Estimates for ideal, clean interfaces

Sn (110) (I41/amd) deposited on BaSnO3 (100) (Pm-3m) | ML-predicted r2SCAN+rVV10 (remark: this method failed a lab check: work of separation) | work of separation (WoS): 1.3 J/m^2
K3AuO (110) (Pm-3m) deposited on LiZnN (110) (F-43m) | ML-predicted r2SCAN+rVV10 | work of separation (WoS): 1 J/m^2
film of Al3Sc (111) on KBr (001) | ML-predicted r2SCAN+rVV10 (remark: this method failed a lab check: a work of adhesion's change between two substrates) | interfacial cleavage energy: 0.3 J/m^2
HoHg (111) (Pm-3m) deposited on TbNiSb (100) (F-43m) | ML-predicted r2SCAN+rVV10 (remark: this method failed a lab check: work of separation) | work of separation (WoS): 2.4 J/m^2
PtSn2 (111) (Fm-3m) deposited on RuO2 (101) (P42/mnm) | ML-predicted r2SCAN+rVV10 | work of separation (WoS): 1.3 J/m^2
CuS (0001) (P63/mmc) deposited on Tl (10-10) (P63/mmc) | ML-predicted r2SCAN+rVV10 | work of separation (WoS): 1.1 J/m^2
Ba3P4 (010) (Fdd2) deposited on KH (110) (Fm-3m) | ML-predicted r2SCAN+rVV10 | work of separation (WoS): 0.6 J/m^2
PtSn (10-10) (P63/mmc) deposited on Li3P (0001) (P63/mmc) | ML-predicted r2SCAN+rVV10 (remark: this method failed a lab check: work of separation) | work of separation (WoS): 1 J/m^2
I-42d ZnCN2(110) on R-3m CdCl2(0001) | ML-predicted r2SCAN+rVV10 | work of separation (WoS): 0.2 J/m^2
film of Fe (110) on CeO2 (111) | ML-predicted r2SCAN+rVV10 (remark: this method failed a lab check: a work of adhesion's change between two substrates) | interfacial cleavage energy: 2.2 J/m^2
TaN (100) (Fm-3m) deposited on ThO2 (110) (Fm-3m) | ML-predicted r2SCAN+rVV10 (remark: this method failed a lab check: work of separation) | work of separation (WoS): 1.4 J/m^2
Ti3Ge (101) (I-4) deposited on CdP2 (110) (Pna21) | ML-predicted r2SCAN+rVV10 (remark: this method failed a lab check: work of separation) | work of separation (WoS): 2.5 J/m^2
film of Tl (0001) on CoSi2 (111) | ML-predicted r2SCAN+rVV10 (remark: this method has passed no lab check, and failed one on pairs that react) | interfacial cleavage energy: 1.5 J/m^2
Rh (100) (Fm-3m) deposited on Ba3GeO (010) (Pnma) | ML-predicted r2SCAN+rVV10 (remark: this method failed a lab check: work of separation) | work of separation (WoS): 1.7 J/m^2
Tm (0001) (P63/mmc) deposited on YSi2 (11-20) (P6/mmm) | ML-predicted r2SCAN+rVV10 | work of separation (WoS): 2.6 J/m^2
Fddd TiSi2(001) on Pna21 BeSiN2(100) | ML-predicted r2SCAN+rVV10 (remark: this method failed a lab check: work of separation) | work of separation (WoS): 2.7 J/m^2
F-43m GaAs(100) on P-3m1 MgBe2N2(0001) | ML-predicted r2SCAN+rVV10 | work of separation (WoS): 0.6 J/m^2
CaF2 (110) (Fm-3m) deposited on Ba2SnO4 (001) (I4/mmm) | ML-predicted r2SCAN+rVV10 | work of separation (WoS): 0.5 J/m^2
film of Al (111) on Ta-terminated Ta2AlC (0001) | ML-predicted r2SCAN+rVV10 (remark: this method has passed no lab check, and failed one on pairs that react) | interfacial cleavage energy: 4 J/m^2
NdHg (111) (Pm-3m) deposited on CrO2 (110) (P42/mnm) | ML-predicted r2SCAN+rVV10 | work of separation (WoS): 3.3 J/m^2
P43212 Y2Ge2O7(001) on Fm-3m BaSe(100) | ML-predicted r2SCAN+rVV10 | work of separation (WoS): 0.8 J/m^2
Ta2N (11-2-1) (P-31m) deposited on PbF2 (110) (Fm-3m) | ML-predicted r2SCAN+rVV10 (remark: this method failed a lab check: work of separation) | work of separation (WoS): 1.4 J/m^2
P63/mcm Zr5Si3(0001) on Fm-3m LaH2(111) | ML-predicted r2SCAN+rVV10 | work of separation (WoS): 1.9 J/m^2
LiTl (111) (Pm-3m) deposited on Y2C (0001) (R-3m) | ML-predicted r2SCAN+rVV10 | work of separation (WoS): 1.8 J/m^2
P-3m1 TiTe2(0001) on Cmc21 WP2(111) | ML-predicted r2SCAN+rVV10 | work of separation (WoS): 0.6 J/m^2
KAgO (110) (I4/mmm) deposited on K2HgO2 (110) (I4/mmm) | ML-predicted r2SCAN+rVV10 | work of separation (WoS): 0.7 J/m^2
Fm-3m Au(100) on Fm-3m Cu(111) | ML-predicted r2SCAN+rVV10 | work of separation (WoS): 3 J/m^2
Hf (10-11) (P63/mmc) deposited on RhSi (111) (P213) | ML-predicted r2SCAN+rVV10 | work of separation (WoS): 4.9 J/m^2
MgBr2 (0001) (P-3m1) deposited on GaN (111)A (F-43m) | ML-predicted r2SCAN+rVV10 | work of separation (WoS): 0.3 J/m^2
Nb3B4 (001) (Immm) deposited on Ir (110) (Fm-3m) | ML-predicted r2SCAN+rVV10 | work of separation (WoS): 5.5 J/m^2
P63/mcm Hf5Si3(10-10) on Fd-3m LaRu2(100) | ML-predicted r2SCAN+rVV10 | work of separation (WoS): 3.7 J/m^2
Cu3Ge (001) (Pmmn) deposited on NiS (11-20) (R3m) | ML-predicted r2SCAN+rVV10 | work of separation (WoS): 1.6 J/m^2